{"formula": "Y2GaLi(10-1) slab", "sg": "P21/m", "xc": "ML-r²SCAN+rVV10", "workfunction [eV]": 2.99}
{"formula": "Be3V16Ga2Au4", "sg": "P2/m", "xc": "ML-r²SCAN, quasi-harmonic to first order", "average linear CTE at 300 K (r2SCAN) [ppm/°C]": 9.7}